Compound & Symmetry & Theory & Incompressibility [GPa] \\
\hline
Nb$_{6}$Si$_{4}$Te$_{2}$Pd$_{3}$ & C2/m, #12 & ML-r²SCAN+rVV10 & 116 \\